PtSn2 (Cmce), (001) surface; ML-r2SCAN; vacuum work function 4.47 eV
FePt6Be3 (P21/m); ML-r2SCAN; incompressibility 225 GPa
(0 1 0) MgZnSe2 surface (Pmn21, #31); ML-r2SCAN; surface energy per unit area 0.42 J m⁻²
Ga4SnS4 (I-4, #82); ML-HSEsol (remark: without LO-TO splitting); highest-frequency Γ mode without LO–TO splitting 352 cm-1
KPbLaBr6 (P-31c, #163); ML-r2SCAN+rVV10; estimated bandgap 4.13 eV
Ni7Au (Fm-3m); ML-PBEsol; electron-phonon resistivity at 300 K 3.56 μΩ·cm
Ga2AlN3 (Imm2, #44), Pt_Ga; ML-HSE06 (remark: further charges may be stable); (-1/0) defect level above the top of the valence band 2.33 eV
TlAuI2 (R-3m, #166); ML-r2SCAN+rVV10; effective mass (holes) 0.85 m₀
(1 0 1) SrY2Ir2 surface (I4/mmm, #139); ML-r2SCAN; vacuum work function 2.51 eV
amorphous Zn0.38In0.32Mg0.3O1.16; ML-r2SCAN+rVV10 (remark: a learned potential made the glass); material density 5.42 g/cm3
SrRaMgP2 (Cmc21, #36), La_Ra; an ML model of the study of a defect (r2SCAN, against HSE06's band edges) (remark: further charges may be stable); E_form (mid-gap Fermi level, growth conditions favoring the defect) -0.20 eV
CuInTe2(001) on top of PbF2(110); ML-r2SCAN+rVV10 with HSE06 band edges; barrier height for holes going from CuInTe2 to PbF2 2.08 eV
crystalline TiW electrode on a-SiO2; ML-r2SCAN (remark: a learned potential made the glass; this method failed a lab check); effective work function of the metal on the dielectric 4.03 eV
RbK3Na2As2 (P3m1, #156), Ba_Rb, under the most favorable growth conditions for the defect; ML-r2SCAN+rVV10 with HSE06 band edges (remark: further charges may be stable); formation energy ΔEf with the Fermi level at the center of the bandgap -0.23 eV
(1 0 -1) Ca2Al2Se7 surface (C2/c, #15); ML-r2SCAN; surface energy per unit area 0.28 J m⁻²
Dy/AlN(000-1); ML-r2SCAN; interfacial energy σ 0.23 J m⁻²
Ba5Ta4O15(0001) on top of TlInTe2(110); ML-r2SCAN+rVV10 with HSE06 band edges; barrier height for holes going from Ba5Ta4O15 to TlInTe2 -2.63 eV
Lu3(LaO3)S3 (P1, #1); ML-r2SCAN; modulus of rigidity 53 GPa
SiP (I4mm, #107); ML-r2SCAN; ħω_p (r²SCAN) 6.89 eV
a-Si32.17Ta1O66.83; ML-HSE06 (remark: a learned potential made the glass); estimated Eg (with band tails) 6.26 eV
X1-La2SiO5, Cl_O; ML-r2SCAN with HSE06 band edges (remark: further charges may be stable); (-1/0) defect level above the top of the valence band 5.62 eV
(0 1 0) Fe8Co2Cu surface (C2/m, #12); ML-r2SCAN; vacuum work function 4.77 eV
interface of KNbO3 with SrTi0.5Hf0.5O3, coherently strained to (001)-oriented Ca0.5Pb0.5HfO3; an ML model of a dielectric-dependent hybrid with spin–orbit coupling (remark: this method failed a lab check); barrier height for electrons going from KNbO3 to SrHf0.5Ti0.5O3 1.50 eV
HfZnIn2Co (P21/m, #11); ML-r2SCAN; incompressibility 93 GPa
Al3Si4Bi12Te9As (P21/c, #14); ML-r2SCAN+rVV10; formation enthalpy -0.14 eV atom⁻¹
Ge(110) with a TaN(10-10) (P-62m) overlayer, coincidence cell 3; ML-r2SCAN+rVV10 with HSE06 band edges (remark: this method failed a lab check); electron barrier height 0.65 eV
NaLi3F4 (Pm-3m, #221); ML-r2SCAN; modulus of rigidity 44.8 GPa
amorphous La0.37Al0.28Si0.2Ta0.15O1.75; ML-r2SCAN (remark: a learned potential made the glass); estimated Eg (with band tails) 4.28 eV
Nb8AgO2 (P-4m2, #115); ML-r2SCAN; formation enthalpy -0.67 eV atom⁻¹
AlInP2(112) [zincblende (110)] with a Bi2Al4O9(001) overlayer; ML-r2SCAN+rVV10 (remark: this method failed a lab check); W_sep 0.71 J m⁻²
La4Sc7O8 (R-3m, #166); ML-PBEsol; incompressibility 108 GPa
amorphous Si44Al32Ta21Ti3 oxide; ML-r2SCAN (remark: a learned potential made the glass); per-atom formation energy -2.97 eV atom⁻¹